amorphous Ta62Si35Ba3 oxide by ML-r2SCAN+rVV10 (remark: a learned potential made the glass) => mass density 5.7 g/cc
SbI2F6 (P-1, #2) by ML-r2SCAN => static dielectric constant κ 8
amorphous Hf0.6Sm0.4O1.8 on top of monolayer WS2 by ML-r2SCAN with hybrid band edges (remark: a learned potential made the glass; this method failed a lab check; 4f levels left out) => conduction band discontinuity (Hf0.6Sm0.4O1.8 relative to WS2) 2.6 eV
Hf2VFe3 (P6_3/mmc, #194) by ML-r2SCAN => intraband plasma frequency 2.7 eV
MnPtFe4O8 (R3m), at 300 K by ML-r2SCAN+U => lattice thermal conductivity without isotope scattering 10 W m-1 K-1
amorphous Sr0.7Zr0.3O1.3 on top of GaN by ML-r2SCAN with hybrid band edges (remark: a learned potential made the glass; this method failed a lab check) => conduction band discontinuity (Sr0.7Zr0.3O1.3 relative to GaN) 1.5 eV
GaSc3As4 (P-43m), interstitial H, in the growth that favours it most by ML-r2SCAN with HSE06 band edges (remark: further charges may be stable) => defect formation enthalpy with the Fermi energy at midgap 1.2 eV
Li2BeSb6WSe13 (P2_1, #4), 300 K by ML-r2SCAN => lattice thermal conductivity without isotope scattering 0.6 W m-1 K-1